However they are worded, all statements below give machine-learned estimates of the named method's results, not calculations or measurements. Some random noise has been added.

Modelling a single Cl interstitial at the boundary between Si(110) and a film of HfGa<sub>3</sub> (remark: an idealized interface) with estimated r²SCAN, one finds that the minimum segregation energy (interface minus semiconductor interior, at the most favourable site) is -4.1 eV.
Modelling a defect pair of a scandium interstitial and a niobium interstitial (Sc_i–Nb_i) in zinc oxide with estimated HSE06, one finds that the complex binding energy for neutral pair from neutral constituents (positive if bound) is about 0.1 eV.
Evaluating the relaxed separation energy per unit area for Au(001) bonded to HfSiO<sub>4</sub>(100) (zircon structure) with an amount of O equivalent to 0.78 ML in between (remark: this method failed a lab check: a work of adhesion's change between two substrates) with estimated r2SCAN+rVV10 gives 1.0 J/m2.
Q: What is the estimated r2SCAN+rVV10 relaxed separation energy per unit area for Pt(001) in contact with IrO<sub>2</sub>(110) (rutile structure) across an interface containing 1.00 ML of B (remark: this method has passed no lab check, and failed one on pairs that react)? A: 3.3 J/m2.
We consider one N atom in an interstitial position in the interfacial region of YRh<sub>5</sub>/Si(110) (remark: an idealized interface), for which the estimated r²SCAN bulk-to-interface transfer energy (dopant energy at the best interface site minus that in the semiconductor) is -2.70 eV.
For the PdTe/SiGe(001) heterointerface hosting Sb occupying one Si site (remark: an idealized interface), we find the estimated r²SCAN dopant segregation energy (best interface site relative to the semiconductor interior, negative if the interface is preferred) to be -1.1 eV.
The estimated HSE06 E$_{bind}$ for neutral pair from neutral constituents (positive means attraction) for a F interstitial defect complexed with substitutional Ag in diamond cubic elemental silicon is about 1.63 eV.
We report the estimated HSE06 binding energy (energy released on pairing) for neutral defects for a Ta_i-Ta_i pair in zinc-blende Si0.5Ge0.5 (an ordered alloy) as about 1.22 eV.
The value we adopt for the estimated r²SCAN dopant segregation energy of the B_i defect sitting between the Os film and the Si(110) surface (remark: an idealized interface) is -3.4 eV.
The predicted pairing energy (energy cost of separating the pair) for neutral defects for interstitial Cu next to interstitial Zn in 2H-MoS2 (P63/mmc), using estimated HSE06, is about 0.28 eV.
Estimated segregation energy per atom (most stable interface position minus a position inside the semiconductor) for N at a site normally held by Si at the interface that Si(110) forms with NiB (remark: an idealized interface) (estimated r²SCAN): -2.89 eV.
